| Crystal | Space group | System | Functional | Remark | Result |
|---|---|---|---|---|---|
| P-3m1 CaMg2As2(10-11) on Pbcn BiVO4(010) | - | - | ML-r2SCAN+rVV10 with HSE06 band edges | - | valence offset (film less substrate) 3.12 eV |
| VGe2/4H-SiC(000-1) stack | - | - | ML-r2SCAN with HSE06 band edges | this method failed a lab check | electron barrier 1.85 eV |
| Ti2TaInC2 | P63/mmc, No. 194 | - | ML-r²SCAN | - | formation energy -0.82 eV per atom |
| Ag2ZnO4 | Fddd, No. 70 | - | ML-r2SCAN+U | - | shear modulus 24.1 GPa |
| NbIr2Ni | R-3m, No. 166 | - | ML-r²SCAN | without LO-TO splitting | highest zone-center phonon 236 cm⁻¹ |
| a-Hf0.75Al0.25O1.318N0.372 | - | - | ML-r²SCAN | a learned potential made the glass | static dielectric constant 19.0 |
| K7NaBi8S14O2 | P-1, No. 2 | - | ML-r2SCAN+rVV10 | without LO-TO splitting | highest zone-center phonon 540 cm⁻¹ |
| a-Ga6Sb4Te76Si14 | - | - | ML-HSE06 | a learned potential made the glass | predicted gap without tail states 1.38 eV |
| Zr4PdGe | P4/mcc, No. 124 | - | ML-r²SCAN | - | shear modulus 41.5 GPa |
| Zn2NiSeO6 | P1 | - | ML-r2SCAN+U | - | hole mass 4.1 m_e |
| Cmcm ZrSi2(010) on I4/mmm Ca4As2O(001) | - | - | ML-r2SCAN+rVV10 with HSE06 band edges | this method failed a lab check | electron barrier 0.41 eV |
| LiU4Mn4N12 | P2/c, No. 13 | - | ML-r²SCAN | - | shear modulus 79 GPa |
| Cs2LiCaLaTe5 | P-3m1, No. 164 | - | ML-r2SCAN+rVV10 | - | shear modulus 11.4 GPa |
| orthorhombic Si2N2O(100)/cubic AlP(110) | - | - | ML-r2SCAN+rVV10 | this method failed a lab check | work of separation 2.50 J/m² |
| LiNbSiO5 | P21/c | at 300 K | ML-r²SCAN | - | isotopically pure lattice thermal conductivity 5.4 W/(m K) |
| InxGa1−xAs (x = 0.625)–InxGa1−xSb (x = 0.375) heterointerface on In0.25Al0.75Sb(110) | - | - | ML-HSE06 + spin-orbit coupling | this method failed a lab check | electron barrier from the first layer into the second 0.95 eV |
| C18H12N6O4Zn | C2, No. 5 | for T = 300 K | ML-r2SCAN+rVV10 | - | isotopically pure lattice thermal conductivity 1.51 W/(m K) |
| amorphous Si58Sr24Y11Mg7 oxide | - | - | ML-HSE06 | a learned potential made the glass | predicted gap with tail states 5.54 eV |
| LuB2 on β-Ga2O3(100) | - | - | ML-r2SCAN with HSE06 band edges | this method failed a lab check | electron barrier 0.05 eV |
| amorphous As37Ge17Te39Se7 | - | - | ML-r2SCAN+D3 | a learned potential made the glass | formation energy 0.08 eV/atom |
| Mg2ZnIn2Bi4 | C2/m, No. 12 | - | ML-r2SCAN+rVV10 | - | bulk modulus 38.2 GPa |
| NaCd2AlS4 | Pmn21 | - | ML-r2SCAN+rVV10 | - | bulk modulus 52 GPa |
| cubic Cu15Si4(110)/tetragonal CuGaSe2(110) | - | - | ML-r2SCAN+rVV10 | this method failed a lab check | work of separation 1.41 J/m² |
| Mo3Ir | I4/mmm, No. 139 | - | ML-r²SCAN | - | plasma frequency 5.68 eV |
| Ir(001) on SiC(110) (zinc blende structure) | - | - | ML-r2SCAN+rVV10 with HSE06 band edges | - | electron barrier 0.91 eV |
| Ca11B3W2N14 | P3m1, No. 156 | - | ML-r²SCAN | - | shear modulus 41.4 GPa |
| amorphous SiO2/HfO2 with an oxide layer of 75% Mo and 25% Y | - | - | ML-r²SCAN | a learned potential made the glass; this method failed a lab check; the HfO2 is largely crystalline | threshold shift -0.256 V |
| hexagonal BN(0001)/trigonal SrZn2As2(10-11) | - | - | ML-r2SCAN+rVV10 with HSE06 band edges | - | valence offset (film less substrate) -3.30 eV |
| two-layer La2GeBr2 (bulk space group 166) | - | - | ML-r2SCAN+rVV10 | this method failed a lab check | work of separation 0.204 J/m² |
| film of crystalline Sn3Tc on HfO2, interfacial oxygen 7 nm⁻² | - | - | ML-r²SCAN | a learned potential made the glass; this method failed a lab check | effective work function 4.72 eV |
| LaSbO4 (lanthanum orthoantimonate) | P21/c, No. 14 | S on the Sb site, Δμ at the growth limit of lowest defect ΔH_f | ML-r2SCAN with HSE06 band edges | further charges may be stable | formation energy with Fermi level in mid gap 2.00 eV |
| Fe3Si/Si(001) stack, with interfacial Li | - | - | ML-r²SCAN | - | interface energy 1.86 J/m² |